Values estimated by a neural network for materials that may not exist (not calculations)

Calculations on Al2CuGa7 (space group #115) with ML-r²SCAN yield a volume-normalized absorption cross section of a small nanosphere in water (700–1350 nm) of 1.71 μm²/μm³. Calculations on an orthorhombic iridium monosilicide (010) contact on trirutile zinc antimonate (101) with ML-r2SCAN+rVV10 with HSE06 band edges (remark: this method failed a lab check) yield a Schottky barrier Φ_p of 3.02 eV. With ML-r2SCAN+rVV10, we obtain for NaLaCl4 (space group #60) (at 300 K) a percentage contribution of four-phonon processes to the scattering of heat-carrying phonons of 11.9. Calculations on ZrIrZn (space group #63) with ML-r²SCAN yield a ρ × λ (best axis) of 10.2 ×10⁻¹⁶ Ω m². Calculations on TiPd3Zn2 (space group #123) with ML-r²SCAN yield a bulk resistivity × electron mean free path of 13.6 ×10⁻¹⁶ Ω m². Calculations on Ba(NH3)2Br2 (space group #12) with ML-r2SCAN+rVV10 shifted to the HSE06 gap yield a 589 nm birefringence of 0.060. With ML-r²SCAN, we obtain for Ru3Zr8 (space group C2/m) a Debye characteristic temperature of 306 K. With ML-r²SCAN, we obtain for BaCaAg2P2 (space group #164) an effective LO phonon energy ħω_LO of 26.9 meV. Calculations on SrCa3IrO6 (space group #5) with ML-r²SCAN yield a formation energy with SOC of -2.58 eV atom⁻¹. Calculations on SrMg8Zn5As4 (space group #164) with ML-r²SCAN yield a reflectance at 650 nm of 45.4 %. With ML-r²SCAN, we obtain for ZrTi3V20Sb8 (space group P-4m2) an ε_2^inter(5 eV) of 8.7. With ML-r²SCAN, we obtain for SrZnMg (space group #194) an average sound velocity of 2.29 km s⁻¹.